# Values estimated by a neural network for known or invented materials (not calculations)

1. Ag4Co16La5Ru2Sn2 (space group Imm2): ML-r²SCAN hyperbolic bandwidth 0.000 eV
2. Ga4LaSi4Y3 (space group I-42m): ML-r²SCAN hyperbolic bandwidth 0.000 eV
3. CaP2Zn3 (space group C2/m): ML-r²SCAN hyperbolic bandwidth 0.000 eV
4. AgAl8Cu3Te4 (space group R-3m): ML-r2SCAN+rVV10 hyperbolic bandwidth 0.000 eV
5. Ca2CuIn4Rh (space group Amm2): ML-r²SCAN hyperbolic bandwidth 0.000 eV
6. GaMg4Rh3 (space group R-3m): ML-r²SCAN hyperbolic bandwidth 0.000 eV
7. Cu2SeZn5 (space group I4/mmm): ML-r²SCAN hyperbolic bandwidth 0.000 eV
8. Ag4Bi4Ni5 (space group R3m): ML-r²SCAN hyperbolic bandwidth 0.000 eV
9. Os2Pa (space group P63/mmc): ML-r²SCAN hyperbolic bandwidth 0.000 eV
10. Al5Fe2V (space group I4/mmm): ML-r²SCAN hyperbolic bandwidth 0.000 eV
11. Bi2SbSe6 (space group C2/m): ML-r2SCAN+rVV10 hyperbolic bandwidth 0.001 eV
12. GeSn (space group C2/m): ML-r²SCAN hyperbolic bandwidth 0.000 eV